| crystal | symmetry | theory | interband contribution to ε2 at 3 eV |
|---|---|---|---|
| Y₂₉Zn₃Ag₆Rh | Cm | ML-r2SCAN | 9 |
| LaNi2B2C | I4/mmm | ML-r2SCAN | 12 |
| Ti₃AlC₄ | Pm3̄m | ML-r2SCAN | 13 |
| Ca₂Mg₂Al₂In₃Ag | I4̄m2 | ML-r2SCAN | 15 |
| Li2AuGa | F-43m | ML-r2SCAN | 2.2 |
| Al₂PbBi | Pmmn | ML-r²SCAN+rVV10 | 15 |
| Y3Mg3Cu2 | C2/m | ML-r2SCAN | 8 |
| Sc2GaPt3Si4 | P-4m2 | ML-r2SCAN | 16 |
| Al₂Zn₃Ni₅ | P4̄m2 | ML-r2SCAN | 8 |
| Sc₅HfPd₆ | Immm | ML-r2SCAN | 4.2 |
| HfCrSi₁₅NiMo₈ | Cm | ML-r2SCAN | 20 |
| Ba2Zn6Fe27Co6Pt | C2 | ML-r2SCAN | 14 |